Machine-learning estimates, not calculations

{"formula": "W(110) [Im-3m]/CdS(100) [F-43m] junction", "xc": "ML-predicted r²SCAN+rVV10", "remark": "this method failed a lab check: work of separation", "separation work [J/m2]": 2.5}
{"formula": "Ti5Si3(0001) [P6_3/mcm]/NbPd3(101) [I4/mmm] junction", "xc": "ML-predicted r²SCAN+rVV10", "separation work [J/m2]": 4.6}